Machine-learning estimates (not calculations):

| crystal | functional | ΔE_v (film relative to the substrate) [eV] |
|---|---|---|
| tetragonal ZnGeP₂ (110) with a cubic ZnGa₂O₄ (111) overlayer | ML-r²SCAN+rVV10 with HSE06 band edges | -2.41 |